Estimates, from a fitted model

# ML-estimated elastic constant C11 [GPa]; ML-estimated highest phonon frequency [cm⁻¹]; ML-estimated Debye temperature [K]
CuI0.02Cl0.98F = 58 530 229
Yb0.98Gd0.02 = 25.7 120 115
rhombohedral Ce2SF4 (R-3m) = 163 440 340
tetragonal Al0.49Sn0.51O2 (P42/mnm) = 319 810 692
Ir0.97Rh0.03 = 577 200 412
Nd3V3Se2O16 = 130 960 353
Y0.15Ti0.85C0.96 = 463 720 831
Ce0.2Ho0.8 = 63 140 160